amorphous Y36Al36Si16Ta12 oxide | ML-r²SCAN (remark: a learned potential made the glass) | formation energy -3.33 eV per atom
amorphous Sb42Sr32Y26 oxynitride with 11% N | ML-r²SCAN (remark: a learned potential made the glass) | formation energy -2.49 eV per atom
amorphous As10Se90 | ML-r²SCAN+D3 (remark: a learned potential made the glass) | formation energy 0.07 eV per atom
amorphous Al–Ge–Se (19 at.% Al, 18 at.% Ge and 63 at.% Se) | ML-r²SCAN+D3 (remark: a learned potential made the glass) | formation energy -0.51 eV per atom
amorphous Ga–Ge–Se–S (15 at.% Ga, 29 at.% Ge, 44 at.% Se and 12 at.% S) | ML-r²SCAN+D3 (remark: a learned potential made the glass) | formation energy -0.32 eV per atom
amorphous Sb oxynitride with 40% N | ML-r²SCAN (remark: a learned potential made the glass) | formation energy -1.06 eV per atom
amorphous Ge–Si–Se (21 at.% Ge, 15 at.% Si and 64 at.% Se) | ML-r²SCAN+D3 (remark: a learned potential made the glass) | formation energy -0.27 eV per atom
amorphous Si–As–Se (15 at.% Si, 31 at.% As and 54 at.% Se) | ML-r²SCAN+D3 (remark: a learned potential made the glass) | formation energy -0.17 eV per atom
amorphous Ge–Si–Se (20 at.% Ge, 7 at.% Si and 73 at.% Se) | ML-r²SCAN+D3 (remark: a learned potential made the glass) | formation energy -0.18 eV per atom
amorphous S14Se86 | ML-r²SCAN+D3 (remark: a learned potential made the glass) | formation energy 0.08 eV per atom
amorphous Si-Mg-Ta-O-N (cation ratio Si:Mg:Ta = 53:36:11, N/(N+O) = 0.08) | ML-r²SCAN (remark: a learned potential made the glass) | formation energy -2.76 eV per atom
amorphous AlGeTaTiOx (Al:Ge:Ta:Ti = 45:36:13:6) | ML-r²SCAN (remark: a learned potential made the glass) | formation energy -2.71 eV per atom
amorphous Si–As–Te–S (24 at.% Si, 29 at.% As, 16 at.% Te and 31 at.% S) | ML-r²SCAN+D3 (remark: a learned potential made the glass) | formation energy -0.22 eV per atom
amorphous Ga–Si–S (32 at.% Ga, 23 at.% Si and 45 at.% S) | ML-r²SCAN+D3 (remark: a learned potential made the glass) | formation energy -0.45 eV per atom
amorphous Ga13Te87 | ML-r²SCAN+D3 (remark: a learned potential made the glass) | formation energy 0.00 eV per atom
amorphous Ge-La-Mg-O-N (cation ratio Ge:La:Mg = 48:34:18, N/(N+O) = 0.34) | ML-r²SCAN (remark: a learned potential made the glass) | formation energy -2.18 eV per atom
amorphous Al-Si-La-O-N (cation ratio Al:Si:La = 65:31:4, N/(N+O) = 0.13) | ML-r²SCAN (remark: a learned potential made the glass) | formation energy -2.81 eV per atom
amorphous Si49Mg33Sc18 oxynitride with 39% N | ML-r²SCAN (remark: a learned potential made the glass) | formation energy -2.30 eV per atom
amorphous Si–Te–Se–S (21 at.% Si, 34 at.% Te, 31 at.% Se and 14 at.% S) | ML-r²SCAN+D3 (remark: a learned potential made the glass) | formation energy -0.22 eV per atom
amorphous Si95Al5 oxynitride with 30% N | ML-r²SCAN (remark: a learned potential made the glass) | formation energy -2.25 eV per atom
amorphous La–Se (14 at.% La and 86 at.% Se) | ML-r²SCAN+D3 (remark: a learned potential made the glass) | formation energy -0.32 eV per atom
amorphous Ge–P–Te–S (45 at.% Ge, 13 at.% P, 9 at.% Te and 33 at.% S) | ML-r²SCAN+D3 (remark: a learned potential made the glass) | formation energy -0.07 eV per atom
amorphous Si-Sc-Al-Ti-O-N (cation ratio Si:Sc:Al:Ti = 49:25:13:13, N/(N+O) = 0.23) | ML-r²SCAN (remark: a learned potential made the glass) | formation energy -2.67 eV per atom
amorphous Ge–Se (14 at.% Ge and 86 at.% Se) | ML-r²SCAN+D3 (remark: a learned potential made the glass) | formation energy -0.03 eV per atom